Task: estimate the ML-r²SCAN result for Cd₅OTe₄ (I-4m2) (temperature: 300 K).
Answer: phonon thermal conductivity of the isotopically pure crystal 1.74 W/(m·K)

Task: estimate the ML-HSE result for Pt₆Cr₆Ca₃Ba₃N₈ (C2/c).
Answer: predicted electronic band gap 0.00 eV